Calculated results with some random noise added

cuprite cuprous oxide, phosphorus interstitial migration, +1 charge state | approximate HSE06 hybrid DFT (remark: At the highest saddle the closed shell isn't the lowest electronic state) | migration barrier (in all three dimensions): 1.76 eV